# Machine-learning estimates for possibly hypothetical materials (not first-principles results)

magnesium hafnium tin oxide Mg6HfSn5O18 (P-3m1) by ML-DFT-HSE06 → predicted energy gap 4.14 eV
barium bismuth hafnium oxide Ba3BiHf2O9 (P-3m1) by ML-DFT-HSE06 → predicted energy gap 0.00 eV
BaSr3Mg2U2O12 (I-4) by ML-DFT-HSE06 → predicted energy gap 3.84 eV
Li4Ge9O20 (I-4m2) by ML-DFT-HSE06 → predicted energy gap 4.99 eV
KGa2Al5O2N6 (I-4m2) by ML-DFT-HSE06 → predicted energy gap 4.25 eV
lithium manganese titanium oxide Li2MnTiO4 (P4_122) by ML-DFT-HSE06 → predicted energy gap 2.97 eV
beryllium sulfide (BeS) (Pnma) by ML-DFT-HSE06 → predicted energy gap 4.18 eV
BaAg2SiSe3S (P1) by ML-DFT-HSE06 → predicted energy gap 1.36 eV